Machine-learning estimates, not calculations

monoclinic HfZrO4 [Pc, No. 7], (Re_Hf–O_i) defect complex, modeled as an ordered alloy / ML-DFT-HSE06 / binding energy (positive means attraction) for Re_Hf^+ + O_i^2- ⇌ (Re_Hf–O_i)^- 0.5 eV
monoclinic Ga2O3, (Ca_Ga–P_O) defect complex / ML-predicted DFT-HSE06 (remark: shallow levels aren't counted) / transition level (2+/0) below E_c 1.74 eV
3C-SiC [F-43m, No. 216], V_Si-mediated Nb_Si diffusion, charge state +1 / ML-estimated DFT-r2SCAN / migration barrier 5.85 eV
h-BN [P63/mmc, No. 194], (O_N–Zr_B) defect complex / ML-predicted DFT-HSE06 (remark: shallow levels aren't counted) / donor level (+/0) above E_v 2.88 eV
polar orthorhombic HfO2 [Pca21, No. 29], (Y_Hf–Na_i) defect complex / ML-DFT-HSE06 / binding energy (positive means attraction) for Fermi level at the host's own trapped hole's level -0.04 eV
hexagonal GaN, (W_Ga–Cu_i) defect complex / ML-estimated DFT-HSE06 / binding energy (positive means attraction) for W_Ga^0 + Cu_i^+ ⇌ (W_Ga–Cu_i)^+ 0.84 eV
cubic MgO [Fm-3m, No. 225], (Zr_Mg–Cr_i) defect complex / ML-DFT-HSE06 / binding energy (positive means attraction) for Zr_Mg^2+ + Cr_i^+ ⇌ (Zr_Mg–Cr_i)^3+ -0.72 eV
ZrSiO4 [I41/amd], N on O's site next to Ta on Zr's site / surrogate DFT-HSE06 (remark: shallow levels aren't counted) / double donor level (2+/+) above E_v 1.12 eV
zinc-blende InP, (S_P–C_i) defect complex / ML-DFT-HSE06 (remark: shallow levels aren't counted) / triple donor level (3+/2+) above E_v 0.06 eV
alpha-Al2O3, (As_O–H_i) defect complex / ML-predicted DFT-HSE06 / binding energy (positive means attraction) for As_O^3+ + H_i^+ ⇌ (As_O–H_i)^4+ -0.53 eV
anatase TiO2, (C_O–H_i) defect complex / ML-estimated DFT-HSE06 / binding energy (positive means attraction) for C_O^4+ + H_i^+ ⇌ (C_O–H_i)^5+ 0.03 eV
Ge [Fd-3m], Ti migration by the vacancy mechanism, diamond-cubic, on Ge's site, paired with a vacancy of Ge, charge -2 / ML-DFT-HSE06 / migration barrier 1.41 eV
rock-salt ZrN [Fm-3m, No. 225], V_N-mediated Fe_N diffusion / ML-estimated DFT-r2SCAN / migration barrier 4 eV
bixbyite In2O3 [Ia-3, No. 206], (Ta_In–V_In) defect complex / ML-predicted DFT-HSE06 (remark: shallow levels aren't counted) / triple donor level (3+/2+) above E_v 0.15 eV
YOF [R-3m], W migration by the vacancy mechanism, rhombohedral, on Y's site, paired with a vacancy of Y, charge 0 / estimated DFT-r2SCAN / migration barrier 3.4 eV
zinc-blende SiGe [F-43m, No. 216], (N_Si–O_Ge) defect complex, modeled as an ordered alloy / estimated DFT-HSE06 / binding energy (positive means attraction) for neutral defects 1.95 eV